Estimates for ideal, clean interfaces

Calculations on Pbcn V2C(110) on P63/mmc C(0001) with ML-r2SCAN+rVV10 yield a work of separation of 1.46 J/m².
With ML-r2SCAN+rVV10, we obtain for P-3m1 PtTe2(0001) on F-43m InP(111)A (remark: this method failed a lab check: work of separation) a work of separation of 0.67 J/m².